# Values estimated by a neural network for possibly hypothetical materials (not calculations)

With ML-r²SCAN, we obtain for GaAl3Hg3 (R-3) a unscreened plasma energy of free electrons of 7.01 eV.
With ML-r2SCAN+rVV10 shifted to the HSE06 gap, we obtain for Ba8P5H (I-4) a refractive index at 589 nm of 3.53.
With ML-r2SCAN+rVV10 shifted to the HSE06 gap, we obtain for C15H15SiO4 (P-1) a birefringence at 589 nm of 0.52.
With ML-r²SCAN, we obtain for CeP2Ge2 (P-3m1) a sunlight absorbed by an opaque piece of 52.9 %.